Machine-learning estimates, not calculations

crystal & method & remark & result \\
\hline
I4122 CdAs2(100) on P-1 CaGe2O5(010) & estimated r²SCAN+rVV10 & - & work of interfacial separation 0.52 J/m^2 \\
Nb$_{3}$B$_{4}$ (001)/Nb$_{3}$S$_{4}$ (10-10) & estimated r²SCAN+rVV10 & - & work of interfacial separation 2.89 J/m^2 \\
NbSb$_{2}$ (001)/InF$_{3}$ (10-14) & estimated r²SCAN+rVV10 & this method failed a lab check: work of separation & work of interfacial separation 2.09 J/m^2 \\
Ti (0001) bonded to Mo$_{2}$N (101) & estimated r²SCAN+rVV10 & this method has passed no lab check, and failed one on pairs that react & work of separation (WoS) 5.63 J/m^2 \\
ZnTe (110)/GeS (001) & estimated r²SCAN+rVV10 & - & work of interfacial separation 0.26 J/m^2 \\
R-3m KErTe2(10-11) on P-3m1 Mg3Sb2(10-11) & estimated r²SCAN+rVV10 & - & work of interfacial separation 0.58 J/m^2 \\
Pt (100)/GeF$_{2}$ (100) & estimated r²SCAN+rVV10 & this method failed a lab check: work of separation & work of interfacial separation 1.11 J/m^2 \\
NiAl (110)/TaNi$_{3}$ (001) & estimated r²SCAN+rVV10 & - & work of interfacial separation 4.02 J/m^2 \\